Estimates from a network trained on simulations for known or invented materials:

When intermetallic Y<sub>4</sub>Ir<sub>5</sub> (P6<sub>3</sub>/mmc) is calculated with ML-r2SCAN meta-GGA, the phonon-limited resistivity at 300 K is 100 μΩ cm.
When CoLi<sub>9</sub>O<sub>18</sub>Si<sub>6</sub> (R-3) is calculated with ML-r2SCAN+rVV10, the formation energy is -2.70 eV per atom.
We ran ML-RPBE on a (10-11) slab of magnesium cadmium fluoride (Mg<sub>2</sub>CdF<sub>6</sub>) (P-31m) and found that its adsorption energy of H by RPBE is 1.13 eV.
When a (104) slab of intermetallic Au<sub>3</sub>AlCu<sub>2</sub> (I4/mmm) is calculated with ML-r2SCAN meta-GGA, the surface energy is 1.08 J/m².
When a (001) slab of calcium gold scandium selenide (CaAuScSe<sub>3</sub>) (P2<sub>1</sub>/m) is calculated with ML-r2SCAN meta-GGA, the surface energy is 0.39 J/m².
When As<sub>2</sub>CaMn<sub>2</sub>O<sub>8</sub> (Cccm) is calculated with ML-r2SCAN+U, the formation energy is -2.06 eV per atom.
When the monoclinic Sr<sub>2</sub>B<sub>2</sub>O<sub>5</sub> (001)/cubic MgAl<sub>2</sub>O<sub>4</sub> (100) interface is calculated with ML-r2SCAN+rVV10 (remark: this method failed a lab check), the work of separation is 1.92 J/m².
When intermetallic La<sub>4</sub>ZnGa<sub>3</sub>Pt<sub>2</sub> (I4/mmm) is calculated with ML-r2SCAN meta-GGA, the shear modulus is 22.5 GPa.
When melt-quenched amorphous La-Hf-O-N (cation ratio La:Hf = 62:38, N/(N+O) = 0.39) is calculated with ML-r2SCAN+rVV10 (remark: a learned potential made the glass), the Young's modulus is 91 GPa.
We ran ML-r2SCAN+U on a (11-1) slab of nickel tantalum oxide (NiTa<sub>2</sub>O<sub>6</sub>) (P2<sub>1</sub>/c) and found that its surface energy is 1.21 J/m².
We ran ML-r2SCAN+rVV10 with HSE06 band edges on Cr (110) on a MoO<sub>3</sub> (100) substrate and found that its electron barrier is 0.33 eV.
When a (10-10) slab of titanium gallium carbide (Ti<sub>4</sub>GaC<sub>3</sub>) (P6<sub>3</sub>/mmc) is calculated with ML-r2SCAN meta-GGA, the surface energy is 2.24 J/m².
We ran ML-r2SCAN meta-GGA on the (112) surface of Ba4SiTa3O12 (P4/mmm) and found that its surface energy is 1.05 J/m².
We ran ML-r2SCAN+rVV10 on ordered In<sub>0.125</sub>Ga<sub>0.875</sub>Sb (F-43m) and found that its shear modulus is 32.3 GPa.
When amorphous SiO2/HfO2 with an oxide layer of 50% Tb and 50% Y, at 10.9×10¹⁴ cations/cm² is calculated with ML-r2SCAN meta-GGA (remark: a learned potential made the glass; this method failed a lab check; the HfO2 is largely crystalline), the threshold shift is -0.406 V.
We ran ML-r2SCAN meta-GGA on crystalline PdSi on amorphous Al2O3 with 4.5 O/nm² between them (remark: a learned potential made the glass; this method failed a lab check) and found that its effective work function is 4.63 eV.